Calculated results with some random noise added

{"formula": "4H-SiC", "case": "C vacancy beside F at a C site", "xc": "approximate HSE06", "remark": "at or just beyond a band edge in HSE06", "distance of the +4/+3 level below the conduction band [eV]": 3.5}
{"formula": "sinoite (Si2N2O)", "case": "F-on-O substitution with a single N atom replacing O as its nearest neighbour", "xc": "approximate HSE06", "depth of the +1/0 level below the CBM [eV]": 5.05}